According to ML-HSE, Sr2HgSb2 [Ibam, no. 72] has an estimated E_g (with SOC) of 0.2 eV.